Estimates, from a fitted model

Columns: ML-estimated Debye characteristic temperature [K]; ML-estimated melting temperature [K]; ML-estimated CTE [10⁻⁶/K]; ML-estimated coefficient of thermal conductivity [W/mK]; ML-estimated formation enthalpy [eV/atom]
Ag2As3 | 200 840 15.5 0.79 0.03
In3Hg2B2N3 | 210 860 13.8 6.0 -0.18
TbMgGe | 330 1700 13.8 12.0 -0.74
YPd3H6 | 290 980 16.1 14.4 -0.33
LaFePO0.9F0.1 | 360 1800 13.2 3.44 -2.14
GdAu3B | 190 1500 12.1 18.3 -0.49
Ca2P (Fd-3m) | 340 1700 16.7 3.64 -1.06
BaIn2Rh2 | 200 1400 12.8 21.3 -0.50
NdFeRh4 | 280 1700 9.7 13.1 -0.39
HfGa2Zn | 340 1400 14.1 52 -0.45
Yb3Zn2Sn4 | 210 1200 16.7 12.7 -0.57
SbMoSi | 450 1800 8.2 14.0 -0.25
SrSSe3Ag2Sn | 170 1100 15.4 0.449 -0.80
ZnGaPt | 270 1200 14.3 42.2 -0.56
K7ZnSbAs2 | 180 990 32.2 0.91 -0.54
Ba2TiSe4 | 180 1500 16.2 0.70 -1.87
LuSnPt (P-6m2) | 240 1900 11.7 18.2 -1.08
P2Ir2S (Fddd) | 360 1800 7.0 13.4 -0.70
K0.9Na0.1 | 96 360 62.4 57 -0.02
Ca7Rh3 (Pnma) | 240 990 19.8 25.1 -0.32
BeSiAs2 | 460 1700 5.3 63 -0.29
LiGd2CrS5 | 300 1600 14.5 1.32 -1.79
Be13Pd | 930 1700 11.1 67 -0.13
CsCoSe2 | 160 1100 21.2 1.57 -0.77
SmNi2P1.5Sb0.5 | 360 1800 13.7 20.3 -0.96
Yb3ScCd12 | 200 1000 20.4 27.9 -0.31
ZnNi2F6 | 450 1400 12.0 5.2 -2.39
B5TmCo (P4/mmm) | 690 2300 7.2 31.5 -0.56
BiCu3(OH)6Cl3 | 290 760 13.9 1.73 -1.02
NbTaTiAl | 290 1900 8.1 16.7 -0.24
Ca3Ge2H6O10 | 460 1100 12.2 3.16 -2.07
SSn4 | 180 640 17.5 11.6 -0.24